| compound | functional | remark | effective work function (EWF) [eV] |
|---|---|---|---|
| amorphous alumina with a W$_3$Os metal gate | ML-r²SCAN | a learned potential made the glass; this method failed a lab check | 4.18 |
| amorphous zirconia with a CdAu metal gate, with 7 O/nm² at the interface | ML-r²SCAN | a learned potential made the glass; this method failed a lab check | 5.48 |
| amorphous hafnium oxide with a Mo$_3$Sn metal gate | ML-r²SCAN | a learned potential made the glass; this method failed a lab check | 4.08 |
| amorphous silica with a Zn$_3$Ru metal gate | ML-r²SCAN | a learned potential made the glass; this method failed a lab check | 3.82 |
| amorphous zirconia with a ScMg metal gate, with 4.5 O/nm² at the interface | ML-r²SCAN | a learned potential made the glass; this method failed a lab check | 3.47 |
| crystalline Ta3Mo on amorphous ZrO2 | ML-r²SCAN | a learned potential made the glass; this method failed a lab check | 3.72 |
| amorphous alumina with a crystalline Ti$_3$TaC$_4$ metal gate, with 4.5 O/nm² at the interface | ML-r²SCAN | a learned potential made the glass; this method failed a lab check | 3.81 |
| SiZn on amorphous Al2O3 with 4.5 O/nm² between them | ML-r²SCAN | a learned potential made the glass; this method failed a lab check | 4.17 |
| amorphous hafnium oxide with a largely disordered Cr$_3$Zr metal gate, with 2 O/nm² at the interface | ML-r²SCAN | a learned potential made the glass; this method failed a lab check | 3.69 |
| amorphous hafnium oxide with a crystalline Hf$_3$MoC$_4$ metal gate, with 7 O/nm² at the interface | ML-r²SCAN | a learned potential made the glass; this method failed a lab check | 3.87 |
| amorphous hafnium silicate with a Mo$_3$Ru metal gate, with 4.5 O/nm² at the interface | ML-r²SCAN | a learned potential made the glass; this method failed a lab check | 4.69 |
| amorphous zirconia with a Sn$_3$W metal gate | ML-r²SCAN | a learned potential made the glass; this method failed a lab check | 4.28 |
| amorphous silica with a LaSr metal gate | ML-r²SCAN | a learned potential made the glass; this method failed a lab check | 2.90 |
| Hf3Bi on amorphous HfO2 with 7 O/nm² between them | ML-r²SCAN | a learned potential made the glass; this method failed a lab check | 3.53 |
| crystalline Zr3NbN4 on amorphous HfO2 with 4.5 O/nm² between them | ML-r²SCAN | a learned potential made the glass; this method failed a lab check | 4.34 |
| amorphous alumina with a Be$_3$Ti metal gate, with 2 O/nm² at the interface | ML-r²SCAN | a learned potential made the glass; this method failed a lab check | 3.77 |
| amorphous alumina with a Ga$_3$Mg metal gate | ML-r²SCAN | a learned potential made the glass; this method failed a lab check | 3.57 |
| amorphous silica with a Ga$_3$Sn metal gate | ML-r²SCAN | a learned potential made the glass; this method failed a lab check | 4.21 |
| crystalline YZrN2 on amorphous ZrO2 with 4.5 O/nm² between them | ML-r²SCAN | a learned potential made the glass; this method failed a lab check | 3.76 |
| amorphous hafnium silicate with a largely disordered Os$_3$Zr metal gate, with 4.5 O/nm² at the interface | ML-r²SCAN | a learned potential made the glass; this method failed a lab check | 4.62 |
| La3Pt on amorphous HfO2 | ML-r²SCAN | a learned potential made the glass; this method failed a lab check | 3.28 |
| amorphous zirconia with a PdAu metal gate | ML-r²SCAN | a learned potential made the glass; this method failed a lab check | 4.97 |
| amorphous hafnium oxide with a largely disordered Mo$_3$Ti metal gate | ML-r²SCAN | a learned potential made the glass; this method failed a lab check | 3.86 |
| amorphous hafnium oxide with a Be$_3$Co metal gate, with 4.5 O/nm² at the interface | ML-r²SCAN | a learned potential made the glass; this method failed a lab check | 3.69 |